According to ML-HSE06 with spin–orbit coupling, the In0.375Al0.375Ga0.25As/In0.4375Al0.5625As heterojunction, (001) orientation, at the in-plane lattice constant of GaAs (remark: this method failed a lab check) has an electron barrier from the first layer into the second of 0.15 eV. At the ML-r2SCAN+rVV10 level, SrPbBr4 in C2/m shows a mean electron effective mass of 0.57 electron masses. According to an ML model of a dielectric-dependent hybrid with spin–orbit coupling, the NaSbO3/LaGa0.5Sc0.5O3 heterojunction, (001) orientation, at the in-plane lattice constant of LSAT (remark: this method failed a lab check) has a hole barrier from the first layer into the second of -0.90 eV. According to ML-r2SCAN meta-GGA, Rb5KO3 in P2/m has a mean electron effective mass of 0.43 electron masses. According to ML-HSE06 hybrid DFT, VRhO4 in I41md has an estimated band gap of 1.11 eV. According to ML-r2SCAN+U+rVV10, the (100) surface plane of RbInNpCl6 in P42nm has an ionization potential of 6.33 eV. At the ML-r2SCAN+rVV10 level, Sr(001) on PbF2(111) (fluorite structure) (remark: this method failed a lab check) shows a work of separation of 1.53 J/m². At the ML-r2SCAN meta-GGA level, the Ir3Zr/ZrO2 interface (remark: a learned potential made the glass; this method failed a lab check) shows an effective work function of 4.39 eV. According to ML-r2SCAN meta-GGA, ordered Sr0.75Ca0.25Si0.5Sn0.5 in R-3m has a plasma frequency of 1.69 eV. According to ML-r2SCAN+rVV10, non-crystalline HfNbON (22.9 at.% Hf, 13.5 at.% Nb, 31.8 at.% O and 31.8 at.% N) (remark: a learned potential made the glass) has a Young's modulus of 155 GPa. According to ML-r2SCAN meta-GGA, the AuLa/ZrO2 interface, with 4.5 O/nm² at the interface (remark: a learned potential made the glass; this method failed a lab check) has an effective work function of 3.58 eV. According to ML-r2SCAN meta-GGA, LaAc2ZnGe in I-4m2 has a plasma frequency of 2.81 eV. At the ML-r2SCAN meta-GGA level, Ba2Bi2O2S3 in P21 (at 300 kelvin) shows an isotopically pure lattice thermal conductivity of 1.12 W/(m K). At the ML-r2SCAN meta-GGA level, Lu2H3As3O9 in Pnma shows an electronic permittivity of 3.13. According to ML-r2SCAN meta-GGA, a dilute Rh dopant in palladium in Fm-3m has a heat of solution from its element of 0.22 eV. At the ML model of the study of a defect (r2SCAN, against HSE06's band edges, with one trapped carrier's self-interaction removed) level, Ga on Be's site in Be4Mo2CN4 in R3m (remark: further charges may be stable) shows a defect's formation energy in mid-gap, under the growth that favours it of 2.10 eV.